ScZr3GeSiSe3 (Pm) | ML-r²SCAN | estimated band gap 0.00 eV